Estimates, from a fitted model

# ML-estimated refractive index; ML-estimated bandgap [eV]; ML-estimated characteristic Debye temperature [kelvin]; ML-estimated ΔH_f [eV/atom]
Dy₃Ga₀.₉In₀.₁Se₆, 2.75 2.00 230 -1.75
B3 Co1 Ni3 O7 P1, 2.05 2.55 560 -1.81
LiLaF4, 1.49 9.55 370 -4.07
Eu1 Na1 O8 S2, 1.65 2.94 360 -2.21
NdB₂.₈₅Yb₀.₁₅O₆, 1.74 4.53 540 -3.12
B1 Cl1 H4 Li2 O4, 1.52 6.86 470 -1.77
Cs1 Fe1 O4 Zr1, 1.96 2.57 340 -2.63
Cd1 F4 Ni1, 1.54 5.63 360 -2.30
Ca2BiNbO6, 2.25 3.07 410 -2.71
Ca1 Cl3 H4 N1, 1.63 6.52 290 -1.30
Ti0.85Sn0.15S2, 3.63 0.65 330 -1.29
Cs2 O12 S3 Zn2, 1.57 6.37 270 -1.85
Ba2 Cl2 Cu1 H4 O4 (P4mm, no. 99), 1.73 2.96 270 -1.86
Rb2Mg2(MoO4)3, 1.71 4.07 290 -2.34
C8 Cu1 N6, 1.69 3.61 250 0.45
Cs2 Cu2 O12 S3, 1.61 2.93 260 -1.64
rubidium hexafluorotitanate (Rb₂TiF₆) (P3̄m1, no. 164), 1.47 5.97 260 -3.45
Hf₀.₉₂Re₀.₀₈Cl₂, 2.49 1.34 200 -1.80
Au1 C2 N4 Na1 Zn3, 1.93 2.93 240 -0.09
CdH4Br3N, 1.80 4.11 170 -0.70
H2 Mn1 S2, 2.07 3.29 270 -0.53
Ca1 Li2 O8 W2, 1.93 4.39 370 -2.56
CsLaAgC2N3, 1.88 3.71 190 -0.51